Compound	Theory	Remark	Result
In<sub>0.625</sub>Ga<sub>0.375</sub>As<sub>0.875</sub>Sb<sub>0.125</sub>/In<sub>0.25</sub>Al<sub>0.625</sub>Ga<sub>0.125</sub>As<sub>0.3125</sub>Sb<sub>0.6875</sub> heterostructure grown on InSb(001)	ML-HSE06 + SOC	this method failed a lab check	valence band offset of In<sub>0.625</sub>Ga<sub>0.375</sub>As<sub>0.875</sub>Sb<sub>0.125</sub> with respect to In<sub>0.25</sub>Al<sub>0.625</sub>Ga<sub>0.125</sub>As<sub>0.3125</sub>Sb<sub>0.6875</sub> 0.1 eV
In<sub>x</sub>Ga<sub>1−x</sub>P (x = 0.3125)/Al<sub>x</sub>Ga<sub>1−x</sub>As (x = 0.375) heterostructure grown on GaAs(110)	ML-HSE06 + SOC	this method failed a lab check	valence band offset of In<sub>0.3125</sub>Ga<sub>0.6875</sub>P with respect to Al<sub>0.375</sub>Ga<sub>0.625</sub>As -0.2 eV
In<sub>0.1875</sub>Al<sub>0.0625</sub>Ga<sub>0.75</sub>As/AlAs<sub>1−x</sub>Sb<sub>x</sub> (x = 0.125) heterostructure grown on GaAs(110)	ML-HSE06 + SOC	this method failed a lab check	valence band offset of In<sub>0.1875</sub>Al<sub>0.0625</sub>Ga<sub>0.75</sub>As with respect to AlAs<sub>0.875</sub>Sb<sub>0.125</sub> 0.3 eV
Si<sub>1−x</sub>Ge<sub>x</sub> (x = 0.9375)/In<sub>0.3125</sub>Al<sub>0.6875</sub>As<sub>0.9375</sub>P<sub>0.0625</sub> heterostructure grown on GaAs(001)	ML-HSE06 + SOC	this method failed a lab check	valence band offset of Si<sub>0.0625</sub>Ge<sub>0.9375</sub> with respect to In<sub>0.3125</sub>Al<sub>0.6875</sub>As<sub>0.9375</sub>P<sub>0.0625</sub> 0.8 eV
AlAs0.9375P0.0625/Al0.5Ga0.5As0.8125Sb0.1875 on GaAs(110)	ML-HSE06 + SOC	this method failed a lab check	valence band offset of AlAs<sub>0.9375</sub>P<sub>0.0625</sub> with respect to Al<sub>0.5</sub>Ga<sub>0.5</sub>As<sub>0.8125</sub>Sb<sub>0.1875</sub> -0.7 eV
In<sub>x</sub>Ga<sub>1−x</sub>P (x = 0.25)/AlP heterostructure grown on GaAs<sub>0.4375</sub>P<sub>0.5625</sub>(001)	ML-HSE06 + SOC	this method failed a lab check	valence band offset of In<sub>0.25</sub>Ga<sub>0.75</sub>P with respect to AlP 0.6 eV
AlAs0.5P0.5/In0.25Ga0.75As0.75P0.25 on GaAs(001)	ML-HSE06 + SOC	this method failed a lab check	valence band offset of AlAs<sub>0.5</sub>P<sub>0.5</sub> with respect to In<sub>0.25</sub>Ga<sub>0.75</sub>As<sub>0.75</sub>P<sub>0.25</sub> -0.7 eV
Si<sub>1−x</sub>Ge<sub>x</sub> (x = 0.96875)/Al<sub>0.0625</sub>Ga<sub>0.9375</sub>As<sub>0.75</sub>Sb<sub>0.25</sub> heterostructure grown on Zn<sub>0.875</sub>Cd<sub>0.125</sub>Se(001)	ML-HSE06 + SOC	this method failed a lab check	valence band offset of Si<sub>0.03125</sub>Ge<sub>0.96875</sub> with respect to Al<sub>0.0625</sub>Ga<sub>0.9375</sub>As<sub>0.75</sub>Sb<sub>0.25</sub> 0.3 eV